Surrogate-model predictions

compound & method & remark & work of separation [J m⁻²] \\
\hline
AlB2-type YbSi2 (11-21)/fcc Cu (100) interface & ML-predicted r2SCAN+rVV10 & - & 2.52 \\
Pm-3m MgAg(100) on Cmcm HfSi2(001) & ML-predicted r2SCAN+rVV10 & - & 1.88 \\
cubic Laves phase ZrW2 (111)/cubic Fe (110) interface & ML-predicted r2SCAN+rVV10 & - & 5.42 \\
hexagonal Tc (10-10)/cubic Ir (110) interface & ML-predicted r2SCAN+rVV10 & - & 5.33 \\
I41/amd MoB(001) on P4mm BaTiO3(100) & ML-predicted r2SCAN+rVV10 & this method failed a lab check: work of separation & 1.62 \\
B2 TiRe (110)/fcc Cu (100) interface & ML-predicted r2SCAN+rVV10 & - & 4.47 \\
cubic YPd3 (111)/fcc Pt (111) interface & ML-predicted r2SCAN+rVV10 & - & 3.72 \\
PdSi (111) (MnP structure) covered by Cu (001) & ML-predicted r2SCAN+rVV10 & this method has passed no lab check, and failed one on pairs that react & 2.82 \\
Pm-3m ScPd3(110) on Pm-3m SrTl(110) & ML-predicted r2SCAN+rVV10 & - & 2.79 \\
Pnnm CrB4(100) on P63/mmc Zr2InN(0001) & ML-predicted r2SCAN+rVV10 & - & 5.67 \\
Immm V3B4(001) on R-3m RbDyS2(0001) & ML-predicted r2SCAN+rVV10 & this method failed a lab check: work of separation & 0.38 \\
hexagonal ZrB2 (11-20)/α-MoGe2 (101) interface & ML-predicted r2SCAN+rVV10 & - & 3.81 \\
cubic SrPd2 (100)/B2 VTc (110) interface & ML-predicted r2SCAN+rVV10 & - & 3.06 \\
trigonal Sc2C (0001)/orthorhombic ThSe2 (101) interface & ML-predicted r2SCAN+rVV10 & this method failed a lab check: work of separation & 1.79 \\
413 MAX phase AlTi4N3 (0001)/cubic LaZn (111) interface & ML-predicted r2SCAN+rVV10 & - & 2.98 \\
B-terminated VB2 (0001) (aluminium diboride structure) covered by Pt (001) & ML-predicted r2SCAN+rVV10 & this method has passed no lab check, and failed one on pairs that react & 4.43 \\
1T-PdTe2 (0001)/orthorhombic CaH2 (100) interface & ML-predicted r2SCAN+rVV10 & this method failed a lab check: work of separation & 0.48 \\
Fm-3m Pt(111) on I-42m Zr3GeO8(001) & ML-predicted r2SCAN+rVV10 & this method failed a lab check: work of separation & 1.21 \\
orthorhombic FeAl3Si2 (001)/hexagonal NbAu2 (11-20) interface & ML-predicted r2SCAN+rVV10 & - & 3.35 \\
cubic V3Si (111)/CrB-type TaB (010) interface & ML-predicted r2SCAN+rVV10 & - & 5.8 \\
Si3N4 (10−10) (α-silicon nitride structure) covered by Ir (111) & ML-predicted r2SCAN+rVV10 & this method failed its lab check & 2.59 \\
cubic Yb (111)/trigonal MgBe2N2 (0001) interface & ML-predicted r2SCAN+rVV10 & this method failed a lab check: work of separation & 0.64 \\
P63/mmc Ti2InN(0001) on Pm-3n V3Sn(100) & ML-predicted r2SCAN+rVV10 & - & 4.08 \\
NbB (111) (CrB structure) covered by Pt (111) & ML-predicted r2SCAN+rVV10 & this method has passed no lab check, and failed one on pairs that react & 4.94 \\
orthorhombic BaAg2 (121)/CsCl-type HoHg (110) interface & ML-predicted r2SCAN+rVV10 & - & 1.53 \\
CaCu5-type YCo5 (11-21)/hexagonal Y5Ge3 (10-10) interface & ML-predicted r2SCAN+rVV10 & - & 3.12 \\
P63/mmc YSF(0001) on P-3m1 MgI2(0001) & ML-predicted r2SCAN+rVV10 & - & 0.26 \\
Pm-3m PdCu3(110) on R-3m B6P(10-11) & ML-predicted r2SCAN+rVV10 & this method failed a lab check: work of separation & 3.39 \\
Fd-3m LaMg2(100) on Imma Zn2SnO4(010) [spinel (110)] & ML-predicted r2SCAN+rVV10 & this method failed a lab check: work of separation & 3.99 \\
orthorhombic Cu2SnTe3 (010)/monoclinic As2Se3 (010) interface & ML-predicted r2SCAN+rVV10 & this method failed a lab check: work of separation & 0.37 \\
P21/m TaS3(10-2) on P-3m1 Sm2O2S(0001) & ML-predicted r2SCAN+rVV10 & this method failed a lab check: work of separation & 0.42 \\
Cmcm CrB(111) on P-6m2 ZrTe(10-10) & ML-predicted r2SCAN+rVV10 & - & 0.91 \\